Rough figures, taken from calculations and perturbed at random

- α-quartz silica, C_O-Mg_Si pair: approximate hybrid DFT (HSE06) Eb (positive if bound) for (C_O–Mg_Si)²⁻ formed from C_O⁰ + Mg_Si²⁻ -0.28 eV
- o-hafnia (space group #29), Y_Hf-Y_Hf pair: approximate hybrid DFT (HSE06) (remark: the host may rearrange around Y_Hf–Y_Hf(+2); the host may rearrange around Y_Hf(+1)) Eb (positive if bound) for (Y_Hf–Y_Hf)²⁺ formed from Y_Hf⁺ + Y_Hf⁺ 0.58 eV
- 4H-silicon carbide, O–vacancy pair moving on the C sublattice, q=0: approximate hybrid DFT (HSE06) Em in the (0 0 1) plane 3.43 eV